Formula  Space group  Functional  Remark  Result
Ag2Al2S3Se  C2, #5  ML-r²SCAN and r²SCAN+rVV10  -  electronic permittivity 5.44
film of TiGa3(001) on tricalcium tungstate (001)  -  ML-r²SCAN+rVV10 with HSE06 band edges  this method failed a lab check  electron barrier 0.64 eV